Machine-learning estimates, not calculations

Crystal; Space group; System; Theory; Remark; Result
rhombohedral perovskite LaAlO3; -; Al vacancy defect complexed with Fe substituting for Al; ML-HSE06; shallow levels aren't counted; charge-state transition level (2-/3-) referenced to the VBM 1.29 eV
Si-I; -; K interstitial complexed with the Co interstitial; surrogate HSE06; shallow levels aren't counted; charge-state transition level (2+/+) under the CBM 0.38 eV
alpha-quartz SiO2; P3_221, #154; vanadium interstitial complexed with the F interstitial; ML-estimated HSE06; shallow levels aren't counted; charge-state transition level (2+/+) referenced to the VBM 0.13 eV
wurtzite AlN; P63mc; Na on Al's site next to Y on Al's site; estimated HSE06; -; pair binding energy for Na_Al^{•} + Y_Al^{•} ⇌ (Na_Al–Y_Al)^{••} (positive if bound) 0.17 eV
wurtzite ZnO; -; Cl interstitial complexed with a Zn vacancy defect; ML-estimated HSE06; shallow levels aren't counted; charge-state transition level (+/0) referenced to the VBM 0.37 eV
tetragonal ZrO2; -; Cr hopping between interstitial positions, +1 charge state; ML-estimated r2SCAN; -; migration barrier 2.04 eV
polar orthorhombic HfO2; -; diffusion of O-site As via O vacancies, +1 charge state; ML-HSE06; -; migration barrier 2.01 eV
diamond-cubic Ge; Fd-3m, #227; F interstitial complexed with the C interstitial; surrogate HSE06; -; pair binding energy for neutral pair from neutral constituents (positive if bound) 1.43 eV